Machine-learning estimates, not calculations

Task: estimate the surrogate r2SCAN+rVV10 result for Ta(110) on MgWO4(−111) (wolframite structure) (remark: this method failed a lab check: a work of adhesion's change between two substrates).
Answer: work of separation 2.22 J/m^2

Task: estimate the surrogate r2SCAN+rVV10 result for WB(001) (I4₁/amd)/Ti₂AlC(0001) (P6₃/mmc).
Answer: work of separation 5.43 J/m^2